ML-r2SCAN+rVV10 with HSE06 band edges predicts that CoAl(110) on GeO2(100) (rutile structure) has an n-SBH of 0.13 eV.
ML-r2SCAN+rVV10 with HSE06 band edges predicts that Au (001) in contact with Sr-terminated SrHfO3 (010) has an n-SBH of 3.40 eV.
ML-r2SCAN+rVV10 with HSE06 band edges gives Ni (111) in contact with LaScO3 (010) an n-SBH of 3.24 eV.
ML-r2SCAN+rVV10 with HSE06 band edges predicts that Ni (111) in contact with LaAlO3 (11−20) has an n-SBH of 1.67 eV.
ML-r2SCAN+rVV10 with HSE06 band edges gives Bi (0001) in contact with TeO2 (101) an n-SBH of 1.50 eV.
ML-r2SCAN+rVV10 with HSE06 band edges gives Ir (111) in contact with Al2SiO5 (101) an n-SBH of 3.40 eV.
ML-r2SCAN+rVV10 with HSE06 band edges predicts that Ag (111) in contact with MgSiN2 (100) has an n-SBH of 3.44 eV.
ML-r2SCAN+rVV10 with HSE06 band edges gives W (110) in contact with diamond-type C (110) an n-SBH of 4.09 eV.
ML-r2SCAN+rVV10 with HSE06 band edges predicts that Sb (0001) in contact with BaO-terminated BaSnO3 (001) has an n-SBH of 0.62 eV.
ML-r2SCAN+rVV10 with HSE06 band edges predicts that Cu (111) in contact with BaF2 (110) has an n-SBH of 4.08 eV.
ML-r2SCAN+rVV10 with HSE06 band edges predicts that Ag (001) in contact with Ca-terminated CaTiO3 (010) has an n-SBH of 1.35 eV.
ML-r2SCAN+rVV10 with HSE06 band edges predicts that Rh(001) on SiC(110) (zinc blende structure) has an n-SBH of 0.93 eV.
ML-r2SCAN+rVV10 with HSE06 band edges gives Mo (110) in contact with MoO3 (100) an n-SBH of 0.34 eV.
ML-r2SCAN+rVV10 with HSE06 band edges predicts that V (110) in contact with TeO2 (100) has an n-SBH of 1.65 eV.
ML-r2SCAN+rVV10 with HSE06 band edges predicts that Ag (111) in contact with Ca-terminated CaSnO3 (010) has an n-SBH of 1.08 eV.
ML-r2SCAN+rVV10 with HSE06 band edges predicts that Ir (111) in contact with MgWO4 (010) has an n-SBH of 1.15 eV.
ML-r2SCAN+rVV10 with HSE06 band edges gives Zr (0001) in contact with Y2O3 (110) an n-SBH of 1.32 eV.
ML-r2SCAN+rVV10 with HSE06 band edges gives Ir (111) in contact with LiCl (110) an n-SBH of 4.38 eV.
ML-r2SCAN+rVV10 with HSE06 band edges predicts that Ca(111) on Sr-ended SrHfO3(010) (orthorhombic perovskite structure) has an n-SBH of 1.10 eV.
ML-r2SCAN+rVV10 with HSE06 band edges predicts that Ag(111) on KBr(001) (rock salt structure) has an n-SBH of 2.42 eV.
ML-r2SCAN+rVV10 with HSE06 band edges gives Sn(100) on NaTaO3(120) (orthorhombic perovskite structure) an n-SBH of -0.07 eV.
ML-r2SCAN+rVV10 with HSE06 band edges gives Ti (0001) in contact with ZnWO4 (010) an n-SBH of 0.49 eV.
ML-r2SCAN+rVV10 with HSE06 band edges gives Co (0001) in contact with CuAlO2 (01−12) an n-SBH of 1.79 eV.
ML-r2SCAN+rVV10 with HSE06 band edges gives Zr (0001) in contact with Ca-terminated CaZrO3 (010) an n-SBH of 0.90 eV.
ML-r2SCAN+rVV10 with HSE06 band edges gives Hf (0001) in contact with Mg-terminated KMgF3 (001) an n-SBH of 3.30 eV.
ML-r2SCAN+rVV10 with HSE06 band edges predicts that Al (111) in contact with Zr-terminated SrZrO3 (010) has an n-SBH of 1.26 eV.
ML-r2SCAN+rVV10 with HSE06 band edges gives Fe (110) in contact with YF3 (001) an n-SBH of 3.90 eV.
ML-r2SCAN+rVV10 with HSE06 band edges gives TiN (001) in contact with ZrSiO4 (100) an n-SBH of 1.19 eV.
ML-r2SCAN+rVV10 with HSE06 band edges gives Ni (111) in contact with MgAl2O4 (001) an n-SBH of 3.33 eV.
ML-r2SCAN+rVV10 with HSE06 band edges predicts that Nb (110) in contact with MgGa2O4 (001) has an n-SBH of 0.85 eV.
ML-r2SCAN+rVV10 with HSE06 band edges predicts that Na (110) in contact with quartz-type GeO2 (0001) has an n-SBH of 0.14 eV.
ML-r2SCAN+rVV10 with HSE06 band edges gives Al (111) in contact with Sr-terminated SrZrO3 (101) an n-SBH of 0.88 eV.